These calculated values have been blurred a little, so none is exact.

Going by approximate r²SCAN+rVV10 with HSE06 band edges, the conduction band offset E_c(CdP₂) − E_c(Te) for trigonal Te(101̄0) with an α-CdP₂(100) overlayer should be 0.90 eV.
Approximate DFT-r2SCAN predicts the relative energy of the most stable configuration found at 4.31 Å separation (q = +3, closest pair set to zero) for an oxygen monovacancy paired with titanium substituting for indium in c-diindium trioxide to be about 0.19 eV.
The approximate DFT-r2SCAN result for the Q_d of diffusion of iridium-site niobium via iridium vacancies in fcc iridium is 3.91 eV.
Next is the interface of GeSn (Sn fraction 0.125) with AlAsSb (Sb fraction 0.25) on a (110) Ge substrate (remark: this method failed a lab check: barrier for electrons), where approximate HSE06+SOC puts the conduction band offset E_c(AlAs₀.₇₅Sb₀.₂₅) − E_c(Ge₀.₈₇₅Sn₀.₁₂₅) at about 0.06 eV.
For nitrogen substituting for oxygen paired with chlorine substituting for oxygen in cuprite red copper oxide (remark: Cl_O–N_O can rearrange into a lower defect), we find the approximate DFT-r2SCAN binding energy of the complex (Cl_O⁺ + N_O⁻ ⇌ (Cl_O–N_O)⁰, energy released on pairing) to be about 1.57 eV.
The approximate DFT-HSE06 metastable E_CBM - E(2+/+) for strontium substituting for hafnium paired with carbon substituting for oxygen in ordered Hf₀.₅Zr₀.₅O₂ (Pc, compositionally ordered alloy) (remark: the host may rearrange around C_O–Sr_Hf(+2)) is about 2.2 eV.
The value we adopt for the approximate DFT-r2SCAN migration barrier in all three dimensions of Mn migration by the interstitial mechanism in BAs (F-43m, zinc-blende, charge +1, unpaired electrons: 4) is 1.58 eV.
